{"compound": "Hf3 Se8 Sn1", "space_group": "P1", "system": "neutral vacant Se site", "method": "ML-r2SCAN", "change in total cell magnetization due to one vacancy [Bohr magnetons]": 0.000}
{"compound": "S1 Te2 Tm3", "space_group": "I4/mmm", "system": "neutral vacant Tm site", "method": "ML-r2SCAN+rVV10", "remark": "4f moments left out", "change in total cell magnetization due to one vacancy [Bohr magnetons]": 0.000}
{"compound": "In1 Mo1 O4", "space_group": "P-1", "system": "neutral vacant O site", "method": "ML-r2SCAN", "change in total cell magnetization due to one vacancy [Bohr magnetons]": 0.072}
{"compound": "ScTi3Pt4Ge4", "space_group": "P-43m", "system": "neutral Ti vacancy", "method": "ML-r2SCAN", "change in total cell magnetization due to one vacancy [Bohr magnetons]": -0.008}
{"compound": "S3 Sc1 Y1", "space_group": "Cmcm", "system": "neutral vacant Y site", "method": "ML-r2SCAN", "change in total cell magnetization due to one vacancy [Bohr magnetons]": 0.368}
{"compound": "As1 Au2 Cu1 Se4", "space_group": "I-4", "system": "neutral vacant Au site", "method": "ML-r2SCAN+rVV10", "change in total cell magnetization due to one vacancy [Bohr magnetons]": 0.000}
{"compound": "AlTi2O6", "space_group": "P321", "system": "neutral O vacancy", "method": "ML-r2SCAN", "change in total cell magnetization due to one vacancy [Bohr magnetons]": -0.204}
{"compound": "HgSb2S4", "space_group": "C2/m", "system": "neutral S vacancy", "method": "ML-r2SCAN+rVV10", "change in total cell magnetization due to one vacancy [Bohr magnetons]": -0.001}
{"compound": "Ca2HfCO6", "space_group": "R3", "system": "neutral O vacancy", "method": "ML-r2SCAN", "change in total cell magnetization due to one vacancy [Bohr magnetons]": 0.000}
{"compound": "P1 Pd10 Pt14 Sb2 Sr7", "space_group": "I-4m2", "system": "neutral vacant Pd site", "method": "ML-r2SCAN", "change in total cell magnetization due to one vacancy [Bohr magnetons]": 0.001}
{"compound": "Zr3PtCl", "space_group": "Cmcm", "system": "neutral Cl vacancy", "method": "ML-r2SCAN", "change in total cell magnetization due to one vacancy [Bohr magnetons]": -0.001}
{"compound": "Gd1 H2 I4 La1", "space_group": "P-6m2", "system": "neutral vacant I site", "method": "ML-r2SCAN+rVV10", "change in total cell magnetization due to one vacancy [Bohr magnetons]": 1.002}
{"compound": "Bi3 In3 Mg10", "space_group": "P-62m", "system": "neutral vacant Mg site", "method": "ML-r2SCAN", "change in total cell magnetization due to one vacancy [Bohr magnetons]": 0.002}
{"compound": "Cu1 Rh2 Sb2 Sn1 Zr3", "space_group": "Imm2", "system": "neutral vacant Cu site", "method": "ML-r2SCAN", "change in total cell magnetization due to one vacancy [Bohr magnetons]": -0.001}
{"compound": "Mg1 O6 Si2 Zn1", "space_group": "R3", "system": "neutral vacant O site", "method": "ML-r2SCAN", "change in total cell magnetization due to one vacancy [Bohr magnetons]": 0.003}
{"compound": "Fe1 Ir1 Te4", "space_group": "I4₁md", "system": "neutral vacant Te site", "method": "ML-r2SCAN", "change in total cell magnetization due to one vacancy [Bohr magnetons]": 0.028}
{"compound": "ScGe", "space_group": "Cmcm", "system": "neutral Ge vacancy", "method": "ML-r2SCAN", "change in total cell magnetization due to one vacancy [Bohr magnetons]": 0.001}
{"compound": "Al31 N40 Ru1 Sc8", "space_group": "P4/m", "system": "neutral vacant N site", "method": "ML-r2SCAN", "change in total cell magnetization due to one vacancy [Bohr magnetons]": 0.032}
{"compound": "Ga1 Rh1 Se3", "space_group": "Pnma", "system": "neutral vacant Se site", "method": "ML-r2SCAN+rVV10", "change in total cell magnetization due to one vacancy [Bohr magnetons]": 0.001}
{"compound": "Ag1 Pd3", "space_group": "Fmmm", "system": "neutral vacant Ag site", "method": "ML-r2SCAN", "change in total cell magnetization due to one vacancy [Bohr magnetons]": 0.024}
{"compound": "Gd6 I8 Sb1", "space_group": "R-3", "system": "neutral vacant I site", "method": "ML-r2SCAN+rVV10", "change in total cell magnetization due to one vacancy [Bohr magnetons]": 0.920}
{"compound": "Co1 O6 Pd3", "space_group": "Cmmm", "system": "neutral vacant O site", "method": "ML-r2SCAN", "change in total cell magnetization due to one vacancy [Bohr magnetons]": 0.009}
{"compound": "Hf1 Nb1 S3", "space_group": "C2/m", "system": "neutral vacant S site", "method": "ML-r2SCAN+rVV10", "change in total cell magnetization due to one vacancy [Bohr magnetons]": 0.004}
{"compound": "Zr8C4Ba3", "space_group": "Imm2", "system": "neutral Ba vacancy", "method": "ML-r2SCAN", "change in total cell magnetization due to one vacancy [Bohr magnetons]": 0.006}